- CaAgPO4 (Cmcm): ML-r2SCAN meta-GGA splitting of the top two valence bands 0.05 eV
- Ca2Br3Cl (C2/m): ML-r2SCAN+rVV10 splitting of the top two valence bands 0.04 eV
- BiSb2 (P43212, No. 96): ML-r2SCAN+rVV10 splitting of the top two valence bands 0.00 eV
- Ga3H3ScSe5Tl (P-6m2, No. 187): ML-r2SCAN+rVV10 splitting of the top two valence bands 0.36 eV
- C12H13Cl3O6 (P21, No. 4): ML-r2SCAN+rVV10 splitting of the top two valence bands 0.00 eV
- AsO2P (P-6, No. 174): ML-r2SCAN+rVV10 splitting of the top two valence bands 0.16 eV
- NpVNb2O10 (Fddd): ML-r2SCAN meta-GGA splitting of the top two valence bands 0.00 eV
- BaHg3ZnTe5 (P212121): ML-r2SCAN+rVV10 splitting of the top two valence bands 0.00 eV